ML-r2SCAN gives Ga₂CoCa₆ (No. 189) an unscreened plasma energy (minimum over polarisation directions) of 1.53 eV.
ML-r²SCAN+rVV10 gives NaBiW2O8 (P2/c) a D_calc of 7.75 g/cm³.
ML-r2SCAN gives a neutral manganese vacancy in Cr₅Mn₂Si (No. 123) a vacancy-induced Δμ_tot of 0.177 μB.
ML-r²SCAN+rVV10 gives Cd11H7BrIr4O (P2) an E(VB) − E(VB−1) of 0.053 eV.
ML-r2SCAN gives Ir₇Sr₃B₂ (No. 166) a real permittivity ε′ at 633 nm of -12.8.
ML-r2SCAN predicts that Ag5Al2 (C2/m) has a predicted SOC-corrected band gap of 0.00 eV.
ML-r²SCAN+U predicts that Ti₄Mg₂O₉ (No. 147) has a zero-point vibrational energy (ZPVE) of 71.0 meV per atom.
ML-r2SCAN gives SnZn₇ (No. 225) a cell volume per atom of 16.3 Å3/atom.